At the ML-r2SCAN level, Ca₃Fe₂Si₃(010) [No. 63] shows a surface energy of 0.66 J/m2.
At the ML-r2SCAN level, TiRu₄Sn₃(100) [No. 139] shows a work function of 4.52 eV.
At the ML-r2SCAN+rVV10 with HSE06 band edges level, Pt on the Te site in Ca₂MgSn₃Te₆ [No. 5] (remark: further charges may be stable) shows a (0/+) charge transition level above the VBM of 0.03 eV.
According to ML-GW (G0W0@r2SCAN), AlGa₂B₃S₆O₃ [No. 14] has an estimated band gap of 4.92 eV.
At the ML-r2SCAN+rVV10 with HSE06 band edges level, monolayer InSe on ZrSiS (remark: this method failed a lab check) shows a barrier height ΦBn of 0.72 eV.
According to ML-r2SCAN+rVV10, BeZnNI [No. 33] has a formation energy of -0.71 eV per atom.
According to ML-r2SCAN with hybrid band edges, a Si₀.₈Ac₀.₂O₁.₉ gate dielectric on GaN (remark: a learned potential made the glass; this method failed a lab check) has an electron tunneling barrier of 3.40 eV.
At the ML-r2SCAN level, tin dissolved at low concentration in platinum shows a ΔH_sol (elemental solute reference) of -1.45 eV.
At the ML-r2SCAN+rVV10 with HSE06 band edges level, Pd(111) on SrSnO3(001) (orthorhombic perovskite structure) shows a barrier height ΦBn of 0.79 eV.
According to ML-HSE06 with spin–orbit coupling, the junction between ZnS₀.₀₆₂₅Se₀.₈₇₅Te₀.₀₆₂₅ and GaAs on a (110) In₀.₁₈₇₅Ga₀.₈₁₂₅As substrate (remark: this method failed a lab check) has a ΔEv (ZnS₀.₀₆₂₅Se₀.₈₇₅Te₀.₀₆₂₅ relative to GaAs) of -0.87 eV.
At the ML-r2SCAN level, a Ti₃Cu electrode on ZrO₂, with 2 O/nm² at the interface (remark: a learned potential made the glass) shows a rigid work of separation of 4.32 J/m2.
According to ML-DD-r2SCANH with spin-orbit coupling, Li2Nb2AlB3O12 [R-3m] has an estimated band gap of 5.44 eV.
According to ML-DD-RSH-CAM, an As-on-Cs antisite defect in CsPaAs₂ [No. 164] (remark: further charges may be stable) has a (−/0) charge transition level above the VBM of 1.23 eV.
At the ML-r2SCAN level, Zn₄RhPd₃ [No. 47] shows an estimated band gap of 0.00 eV.
At the ML-r2SCAN level, the (211) surface of YIr2Si [Pnma] shows a work function of 4.14 eV.
At the ML-r2SCAN+rVV10 level, Cs₂Cd₃Cr₂S₁₀ [No. 14] (at 300 K) shows a lattice contribution to thermal conductivity in the isotopically pure limit of 0.46 W m-1 K-1.